Calculated results with some random noise added

Compound	Symmetry	System	Method	Result
diamond-cubic Ge	-	defect pair of substitutional P and substitutional N (P_{Ge}–N_{Ge})	approximate HSE	complex binding energy (N_{Ge}′ + P_{Ge}^{•} -> (N_{Ge}–P_{Ge})^{×}, energy cost of separating the pair) 0.86 eV
monoclinic HfO2	P21/c	defect pair of a W-for-Hf substitution and a Ca-for-Hf substitution (W_{Hf}–Ca_{Hf})	approximate HSE	(-/2-) CTL above the VBM 4.01 eV
monoclinic ZrO2	P21/c	defect pair of an O vacancy and a Ti-for-Zr substitution (V_{O}–Ti_{Zr})	approximate HSE	complex binding energy (Ti_{Zr}^{•} + V_{O}^{••} -> (Ti_{Zr}–V_{O})^{•••}, energy cost of separating the pair) 0.18 eV
diamond cubic Si	Fd-3m	Se on Si's site next to Te on Si's site	approximate HSE	(2+/+) CTL above the VBM 1.22 eV